Surrogate-model predictions

Cmcm YGe3(010) on Fm-3m NbN(100); ML-estimated r2SCAN+rVV10; work of interfacial separation 1.96 J m-2
Im3̄m Li(100) deposited on P6₃/mmc Nb₂AlC(0001); ML-estimated r2SCAN+rVV10; work of interfacial separation 2.1 J m-2